CdSe (I4/m) by ML-r²SCAN + spin-orbit coupling -> valence-band spin splitting Δ_v 0.00 meV
tetragonal Ni4SnTePd6Pt6 (I4/mmm) by ML-r2SCAN -> formation energy E_f calculated with spin–orbit coupling (SOC) -0.15 eV atom⁻¹
hexagonal Ga3RhBa (P-6m2) by ML-r2SCAN -> mean ε2 over 800–2500 nm (interband only, no Drude term) 35.8
Ga0.125Al0.875Sb–Al0.9375In0.0625As heterointerface, pseudomorphic on InP(001) by ML-HSE06 + spin-orbit coupling -> estimated band gap of Al0.875Ga0.125Sb 1.00 eV
rhombohedral V3TiGd3Te2O18 (R3) by ML-r²SCAN+U shifted to the HSE06 gap -> refractive index in the long-wavelength limit 2.14
rhombohedral TaCu3Se3S (R3m) by ML-r2SCAN -> maximum longitudinal piezoelectric modulus e 0.15 C/m2
orthorhombic ZrNaYO4 (Imma) by ML-r²SCAN shifted to the HSE06 gap -> refractive index along the c axis at 589 nm 1.88
rhombohedral YNa2CsCl6 (R3) by ML-r²SCAN+rVV10 -> cohesive energy with SOC 3.91 eV atom⁻¹
monoclinic CsSrN3H6 (P2_1/c) by ML-r²SCAN shifted to the HSE06 gap -> refractive index n (λ = 589 nm) 1.71
Ba3Rh2NbO9 (P-1) by ML-r2SCAN -> Poisson's coefficient ν 0.301
hexagonal In4Zr5 (P6_3/mcm), neutral Zr vacancy (VZr), Zr-rich by ML-r2SCAN -> net moment change 0.01 μB
rhombohedral Y5GeP4 (R-3m) by ML-r2SCAN -> Debye temperature (Θ_D) 394 K